Neural-network predictions (not calculations).

Sc3PTe3 (#176) by ML-r²SCAN+rVV10 -> estimated energy gap 0.00 eV
CdAg2SiSe4 (#121) by ML-DFT (r2SCAN) -> estimated energy gap 0.75 eV
ZrInAgS4 (#74) by ML-DFT (r2SCAN) -> estimated energy gap 0.80 eV
Pt4Nb2O9 (C2) by ML-r²SCAN+U+rVV10 -> estimated energy gap 0.10 eV
Hf6GeO3N2 (C2/m) by ML-DFT (r2SCAN) -> estimated energy gap 0.00 eV
Mn12P7 (#174) by ML-DFT (r2SCAN) -> estimated energy gap 0.00 eV
Bi2NaCs2Cl9 (#150) by ML-r²SCAN+rVV10 -> estimated energy gap 3.54 eV
Rh3Mg2Y (#164) by ML-DFT (r2SCAN) -> estimated energy gap 0.00 eV
Rh2PtTi (#139) by ML-DFT (r2SCAN) -> estimated energy gap 0.00 eV
C36H30I2P2Pd (#2) by ML-r²SCAN+rVV10 -> estimated energy gap 2.27 eV
Bi3Al4In4 (#10) by ML-r²SCAN+rVV10 -> estimated energy gap 0.00 eV
SnZn3O (#221) by ML-DFT (r2SCAN) -> estimated energy gap 0.00 eV